Estimated by a model fitted to DFT

compound, method, interfacial work of separation [J/m²]
P6/mmm YSi2(10-10) on Pnnm CrB4(101), ML-r2SCAN+rVV10, 2.22